Surrogate-model predictions

Formula	Method	Remark	Result
LaCuO3 (01-12)/HfGe2 (010)	estimated r²SCAN+rVV10	-	work per unit area to separate the interface into two free surfaces 7 J/m^2
TaB2 (0001)/Ca4P2O (001)	estimated r²SCAN+rVV10	this method failed a lab check: work of separation	work per unit area to separate the interface into two free surfaces 1.4 J/m^2
hexagonal NbN (10-11)/Zr5Ge3 (10-10)	estimated r²SCAN+rVV10	-	work per unit area to separate the interface into two free surfaces 3.5 J/m^2
RuSi (110)/InSb (110)	estimated r²SCAN+rVV10	-	work per unit area to separate the interface into two free surfaces 1.9 J/m^2
RbN3 (001)/InAs (100)	estimated r²SCAN+rVV10	-	work per unit area to separate the interface into two free surfaces 0.8 J/m^2
Cr(110) on HfO2(110) (polar orthorhombic hafnia structure)	estimated r²SCAN+rVV10	this method failed a lab check: a work of adhesion's change between two substrates	reversible work per unit area to separate the interface into two free surfaces 2.3 J/m^2
Si2CN4 (100)/CaTe (100)	estimated r²SCAN+rVV10	-	work per unit area to separate the interface into two free surfaces 0.9 J/m^2
TiSi2 (111) (Fddd)/Bi2Te2Se (0001)	estimated r²SCAN+rVV10	this method failed a lab check: work of separation	work per unit area to separate the interface into two free surfaces 0.5 J/m^2
Pb (111)/Y2BiO2 (103)	estimated r²SCAN+rVV10	-	work per unit area to separate the interface into two free surfaces 0.8 J/m^2
Ag (111)/Sr3SnO (100)	estimated r²SCAN+rVV10	-	work per unit area to separate the interface into two free surfaces 1.5 J/m^2
Ni3S2 (01-12)/CaSnF6 (01-12)	estimated r²SCAN+rVV10	this method failed a lab check: work of separation	work per unit area to separate the interface into two free surfaces 0.5 J/m^2
Ti-terminated Ti5Si3 (0001) (Mn5Si3 type) with a CuZn (110) overlayer	estimated r²SCAN+rVV10	this method has passed no lab check, and failed one on pairs that react	reversible work per unit area to separate the interface into two free surfaces 3.3 J/m^2
VN (100)/Mo2N (100)	estimated r²SCAN+rVV10	-	work per unit area to separate the interface into two free surfaces 3.8 J/m^2
NaMgAs (101)/PdP2O6 (010)	estimated r²SCAN+rVV10	-	work per unit area to separate the interface into two free surfaces 1.1 J/m^2
SiTe2 (01-11)/CaBr2 (100)	estimated r²SCAN+rVV10	this method failed a lab check: work of separation	work per unit area to separate the interface into two free surfaces 0.2 J/m^2
LaScO3 (100) (orthorhombic perovskite type) with a Ni (001) overlayer	estimated r²SCAN+rVV10	this method failed a lab check: a work of adhesion's change between two substrates	reversible work per unit area to separate the interface into two free surfaces 1.8 J/m^2